Estimated by a model fitted to DFT

cubic ZrRh3(100) deposited on cubic RbF(100) by ML-predicted r2SCAN+rVV10 (remark: this method failed a lab check: work of separation) => work of separation 0.97 J/m²
C2/c Cu6Sn5(001) on Pm-3m TiRu(110) by ML-predicted r2SCAN+rVV10 => work of separation 2.98 J/m²
ZrC(001) (rock salt type) with a Zn(0001) overlayer by ML-predicted r2SCAN+rVV10 (remark: this method has passed no lab check, and failed one on pairs that react) => work of separation 1.79 J/m²
cubic MgAl2O4(111) deposited on orthorhombic BiTaO4(010) by ML-predicted r2SCAN+rVV10 => work of separation 2.5 J/m²
rhombohedral PtCoO2(01-12) deposited on orthorhombic KCuO2(110) by ML-predicted r2SCAN+rVV10 (remark: this method failed a lab check: work of separation) => work of separation 0.89 J/m²
Fm-3m K2Te(111) on P2/c NiWO4(120) by ML-predicted r2SCAN+rVV10 => work of separation 0.81 J/m²
Mo(110) on SrF2(111) (fluorite structure) by ML-predicted r2SCAN+rVV10 (remark: this method failed a lab check: a work of adhesion's change between two substrates) => work of separation 0.58 J/m²
P63/mmc ZrNi3(0001) on Fm-3m Ir2P(111) by ML-predicted r2SCAN+rVV10 => work of separation 3.85 J/m²
cubic Pd3Sn(110) deposited on tetragonal GeO2(110) by ML-predicted r2SCAN+rVV10 (remark: this method failed a lab check: work of separation) => work of separation 1.26 J/m²
Sn(100) on PdSi(111) (MnP structure) by ML-predicted r2SCAN+rVV10 (remark: this method has passed no lab check, and failed one on pairs that react) => work of separation 1.54 J/m²
cubic K(100) deposited on orthorhombic NaMgF3(010) by ML-predicted r2SCAN+rVV10 (remark: this method failed a lab check: work of separation) => work of separation 0.33 J/m²
Si-terminated W5Si3(110) (W5Si3 type) with a Pt(111) overlayer by ML-predicted r2SCAN+rVV10 (remark: this method has passed no lab check, and failed one on pairs that react) => work of separation 4.28 J/m²